Surrogate-model predictions for possibly hypothetical materials (not simulated directly)

ML-r2SCAN meta-GGA run on PtRh in contact with a-HfSiO4 (remark: a learned potential made the glass) finished: unrelaxed work of separation = 0.81 J/m²
ML-r2SCAN meta-GGA run on crystalline Hf3TiN4 in contact with a-HfSiO4, with 7 O/nm² at the interface (remark: a learned potential made the glass) finished: unrelaxed work of separation = 3.74 J/m²
ML-r2SCAN meta-GGA run on Bi in contact with a-SiO2 (remark: a learned potential made the glass) finished: unrelaxed work of separation = 0.04 J/m²
ML-r2SCAN meta-GGA run on crystalline RuTa in contact with a-SiO2 (remark: a learned potential made the glass) finished: unrelaxed work of separation = 2.23 J/m²
ML-r2SCAN meta-GGA run on Be3Hf on amorphous Al2O3 with 4.5 O/nm² between them (remark: a learned potential made the glass) finished: unrelaxed work of separation = 2.71 J/m²
ML-r2SCAN meta-GGA run on largely disordered Al3Os on amorphous ZrO2 with 4.5 O/nm² between them (remark: a learned potential made the glass) finished: unrelaxed work of separation = 3.77 J/m²
ML-r2SCAN meta-GGA run on crystalline HfCrN2 in contact with a-ZrO2, with 2 O/nm² at the interface (remark: a learned potential made the glass) finished: unrelaxed work of separation = 4.05 J/m²
ML-r2SCAN meta-GGA run on crystalline Ta3NbN4 in contact with a-HfO2 (remark: a learned potential made the glass) finished: unrelaxed work of separation = 1.40 J/m²
ML-r2SCAN meta-GGA run on BaZn in contact with a-ZrO2 (remark: a learned potential made the glass) finished: unrelaxed work of separation = 2.56 J/m²
ML-r2SCAN meta-GGA run on In3Al on amorphous Al2O3 with 4.5 O/nm² between them (remark: a learned potential made the glass) finished: unrelaxed work of separation = 2.58 J/m²
ML-r2SCAN meta-GGA run on crystalline WZrC2 on amorphous HfO2 (remark: a learned potential made the glass) finished: unrelaxed work of separation = 1.85 J/m²
ML-r2SCAN meta-GGA run on crystalline ZrPdC2 in contact with a-HfO2 (remark: a learned potential made the glass) finished: unrelaxed work of separation = 1.99 J/m²
ML-r2SCAN meta-GGA run on CdPb on amorphous HfSiO4 (remark: a learned potential made the glass) finished: unrelaxed work of separation = 0.18 J/m²
ML-r2SCAN meta-GGA run on crystalline ScZrN2 in contact with a-Al2O3 (remark: a learned potential made the glass) finished: unrelaxed work of separation = 1.65 J/m²
ML-r2SCAN meta-GGA run on Au3Ir in contact with a-HfO2 (remark: a learned potential made the glass) finished: unrelaxed work of separation = 0.73 J/m²
ML-r2SCAN meta-GGA run on SbAl in contact with a-Al2O3 (remark: a learned potential made the glass) finished: unrelaxed work of separation = 1.49 J/m²
ML-r2SCAN meta-GGA run on V3Be in contact with a-HfO2 (remark: a learned potential made the glass) finished: unrelaxed work of separation = 3.41 J/m²
ML-r2SCAN meta-GGA run on IrSr in contact with a-HfSiO4 (remark: a learned potential made the glass) finished: unrelaxed work of separation = 1.98 J/m²
ML-r2SCAN meta-GGA run on crystalline Hf3MoN4 in contact with a-HfO2 (remark: a learned potential made the glass) finished: unrelaxed work of separation = 2.45 J/m²
ML-r2SCAN meta-GGA run on Ni3Ga in contact with a-Al2O3 (remark: a learned potential made the glass) finished: unrelaxed work of separation = 1.14 J/m²
ML-r2SCAN meta-GGA run on crystalline TaTiN2 on amorphous SiO2 (remark: a learned potential made the glass) finished: unrelaxed work of separation = 0.42 J/m²
ML-r2SCAN meta-GGA run on largely disordered Zn in contact with a-HfO2, with 7 O/nm² at the interface (remark: a learned potential made the glass) finished: unrelaxed work of separation = 3.35 J/m²
ML-r2SCAN meta-GGA run on MoCa in contact with a-SiO2 (remark: a learned potential made the glass) finished: unrelaxed work of separation = 2.62 J/m²
ML-r2SCAN meta-GGA run on largely disordered MoSr in contact with a-HfSiO4, with 4.5 O/nm² at the interface (remark: a learned potential made the glass) finished: unrelaxed work of separation = 2.39 J/m²
ML-r2SCAN meta-GGA run on Lu3Pt in contact with a-SiO2 (remark: a learned potential made the glass) finished: unrelaxed work of separation = 2.98 J/m²
ML-r2SCAN meta-GGA run on NiZr in contact with a-HfO2, with 4.5 O/nm² at the interface (remark: a learned potential made the glass) finished: unrelaxed work of separation = 3.71 J/m²
ML-r2SCAN meta-GGA run on GaNb in contact with a-SiO2 (remark: a learned potential made the glass) finished: unrelaxed work of separation = 0.35 J/m²
ML-r2SCAN meta-GGA run on OsIr in contact with a-HfO2 (remark: a learned potential made the glass) finished: unrelaxed work of separation = 2.13 J/m²
ML-r2SCAN meta-GGA run on crystalline Ag3TiN4 on amorphous HfO2 (remark: a learned potential made the glass) finished: unrelaxed work of separation = 1.62 J/m²
ML-r2SCAN meta-GGA run on Ag3Ru in contact with a-SiO2 (remark: a learned potential made the glass) finished: unrelaxed work of separation = 0.17 J/m²
ML-r2SCAN meta-GGA run on crystalline WC on amorphous SiO2 (remark: a learned potential made the glass) finished: unrelaxed work of separation = 0.63 J/m²
ML-r2SCAN meta-GGA run on InMo in contact with a-ZrO2 (remark: a learned potential made the glass) finished: unrelaxed work of separation = 0.66 J/m²